Task: estimate the ML-RPBE result for the (001) surface of Ta3Ti2CuH9 (Cm).
Answer: energy of nitrogen adsorption with the revised Perdew–Burke–Ernzerhof (RPBE) functional -1.11 eV

Task: estimate the ML-r2SCAN with HSE06's shift result for melt-quenched amorphous Se0.83As0.17 (remark: a learned potential made the glass; this method failed a lab check).
Answer: predicted Tauc gap 1.49 eV

Q: What does ML-r2SCAN with HSE06 band edges give for Ni3Al/CdZnTe2(110) (remark: this method failed a lab check)?
A: The Schottky barrier to the conduction band is 0.51 eV.

Task: estimate the ML-r2SCAN result for an isolated Ag impurity in elemental manganese (P6_3/mmc).
Answer: heat of solution ΔH_sol from the pure element 0.45 eV